Approximate values from a learned model for possibly hypothetical materials (not simulated directly)

When a N$_{P}$ center in Zn$_{2}$Si$_{2}$AsP$_{3}$ (C2, #5) (in the growth that favours it most) is calculated with ML-r2SCAN with HSE06 band edges (remark: further charges may be stable), the defect formation energy ΔH$_{D}$,q (q = -1, E$_{F}$ = E$_{V}$) is 3.78 eV. When C$_{12}$H$_{14}$MgMo$_{4}$O$_{10}$ (P-1, #2) is calculated with ML-r²SCAN, the r²SCAN energy gap without spin-orbit interaction is 2.58 eV.